Estimates from a network trained on simulations (not simulated directly):

Calculations on cubic LaAlO₃(110) contacted by cubic ThN(110) with ML-r2SCAN+rVV10 with HSE06 band edges (remark: this method failed a lab check) yield an electron injection barrier of 0.5 eV.
Calculations on Fm-3m Ag(110) on C2/m Lu2Si2O7(010) with ML-r2SCAN+rVV10 with HSE06 band edges (remark: this method failed a lab check) yield an electron injection barrier of 3.1 eV.
With ML-r2SCAN+rVV10 with HSE06 band edges, we obtain for tetragonal CuGaSe₂(101) contacted by cubic ScPd₃(100) (remark: this method failed a lab check) an electron injection barrier of 0.6 eV.
Calculations on Pnma NiGe(101) on P63mc AlN(0001)A, fit 2 with ML-r2SCAN+rVV10 with HSE06 band edges (remark: this method failed a lab check) yield an electron injection barrier of 2.9 eV.
Calculations on tetragonal Sr₃SiO₅(110) contacted by δ-NbN(100) with ML-r2SCAN+rVV10 with HSE06 band edges (remark: this method failed a lab check) yield an electron injection barrier of 2.4 eV.
With ML-r2SCAN+rVV10 with HSE06 band edges, we obtain for trigonal HfS₂(0001) contacted by orthorhombic Cr₃C₂(100) (remark: this method failed a lab check) an electron injection barrier of 0.3 eV.
Calculations on cubic CaS(100) contacted by hexagonal Ti(0001) with ML-r2SCAN+rVV10 with HSE06 band edges (remark: this method failed a lab check) yield an electron injection barrier of 0.2 eV.
With ML-r2SCAN+rVV10 with HSE06 band edges, we obtain for cubic GaP(110) contacted by cubic SrHg(110) (remark: this method failed a lab check) an electron injection barrier of 1.3 eV.